Machine-learning estimates, not calculations

anatase TiO<sub>2</sub>, Ga–La complex (Ga<sub>O</sub>–La<sub>Ti</sub>) | ML-estimated DFT-HSE06 (remark: shallow levels aren't counted) | transition level ε(+4/+2) measured from the VBM: 2.35 eV
alpha-quartz SiO2 (P3221), P on Si's site next to interstitial Li | ML-estimated DFT-HSE06 (remark: shallow levels aren't counted) | transition level ε(+2/0) measured from the VBM: 4.31 eV
HfZrO4 (Pc), Sc on Hf's site next to Zr on O's site, an ordered alloy | surrogate DFT-HSE06 (remark: shallow levels aren't counted) | transition level ε(−1/−2) measured from the VBM: 4.86 eV
β-Ga2O3 (C2/m), P on O's site next to interstitial Cl | ML-predicted DFT-HSE06 (remark: shallow levels aren't counted) | transition level ε(+6/+4) measured from the VBM: 0.93 eV
Si, Be–O complex (Be<sub>Si</sub>–O<sub>i</sub>) | surrogate DFT-HSE06 (remark: shallow levels aren't counted) | transition level ε(−1/−2) measured from the VBM: 0.34 eV
ferroelectric orthorhombic HfO<sub>2</sub>, Be–H complex (Be<sub>i</sub>–H<sub>i</sub>) | estimated DFT-HSE06 (remark: shallow levels aren't counted) | transition level ε(+1/−1) measured from the VBM: 4.59 eV
CdTe, As–Ba complex (As<sub>Te</sub>–Ba<sub>Cd</sub>) | ML-DFT-HSE06 (remark: shallow levels aren't counted) | transition level ε(+1/−1) measured from the VBM: 0.32 eV